Rough figures, taken from calculations and perturbed at random

We ran approximate HSE06 on the Cl_O–O_i center in m-ZrO2 and found that its E(-2/-1) - E_VBM is 5.36 eV.

When the Sr_Hf–Y_Hf center in baddeleyite-type HfO2 is calculated with approximate HSE06 (remark: the host may rearrange around Sr_Hf–Y_Hf(0); the host may rearrange around Sr_Hf–Y_Hf(-1)), the E(-1/0) - E_VBM is 0.37 eV.

We ran approximate HSE06 on Te on Si's site next to a vacancy of Si in diamond cubic Si (Fd-3m) and found that its binding energy of the complex for (Te_Si-V_Si)^{0} from Te_Si^{+1} + V_Si^{-1} (positive means attraction) is 2.99 eV.

We ran approximate r2SCAN on migration of the Ga interstitial in 4H-SiC (+3 charge state) and found that its migration barrier in the (0 0 1) plane is 2 eV.

When Li on Ga's site next to Mg on Ga's site in wurtzite GaN (P63mc) is calculated with approximate HSE06 (remark: the host may rearrange around Li_Ga–Mg_Ga(+1)), the binding energy of the complex for (Li_Ga-Mg_Ga)^{+1} from Li_Ga^{+1} + Mg_Ga^{0} (positive means attraction) is 0.78 eV.

We ran approximate HSE06 on the Li_Al–Zn_Al center in 2H-AlN and found that its binding energy of the complex for (Li_Al-Zn_Al)^{-3} from Li_Al^{-2} + Zn_Al^{-1} (positive means attraction) is -1.29 eV.

When the F_O–H_i center in monoclinic Ga2O3 is calculated with approximate HSE06, the binding energy of the complex for (F_O-H_i)^{+2} from F_O^{+1} + H_i^{+1} (positive means attraction) is -0.37 eV.

When the P_Se–V_Se center in 2H-WSe2 is calculated with approximate HSE06, the binding energy of the complex for (P_Se-V_Se)^{0} from P_Se^{0} + V_Se^{0} (positive means attraction) is 0.67 eV.

We ran approximate HSE06 on the C_As–H_i center in CuAu-type In0.5Ga0.5As (alloy with ordered site occupancy) and found that its binding energy of the complex for neutral defects (positive means attraction) is 2.36 eV.

When the C_As–Si_As center in cubic BAs (F-43m) is calculated with approximate HSE06, the binding energy of the complex for (C_As-Si_As)^{-2} from C_As^{-1} + Si_As^{-1} (positive means attraction) is -0.39 eV.

We ran approximate HSE06 on the Zn_Al–Cu_i center in α-Al2O3 (remark: the host may rearrange around Zn_Al–Cu_i(-2); Zn_Al–Cu_i can rearrange into a lower defect; the host may rearrange around Cu_i(-1)) and found that its binding energy of the complex for (Zn_Al-Cu_i)^{-2} from Zn_Al^{-1} + Cu_i^{-1} (positive means attraction) is 0.04 eV.

We ran approximate r2SCAN on F migration by the interstitial mechanism in LiTaO3 (R3c) (rhombohedral, charge -1) and found that its 3D migration barrier is 0.1 eV.